ML-r2SCAN meta-GGA predicts that Ga15Zr16Hf24Y5 (P-1, No. 2) has a room-temperature resistivity of 159 μΩ-cm.
ML-RPBE gives the (100) surface plane of AlZnBS4 (I-4, No. 82) a DFT-RPBE adsorption energy E_ads of N of 1.50 eV.
ML-r2SCAN+rVV10 gives In2GeSe5 (Pc, No. 7) an average electron effective mass of 0.238 m_e.
ML-r2SCAN+rVV10 with HSE06 band edges predicts that a P212121 BeO2H2 (011)/F-43m GaAs (110) stack has a valence band discontinuity ΔEv (positive if higher in BeO2H2) of -4.25 eV.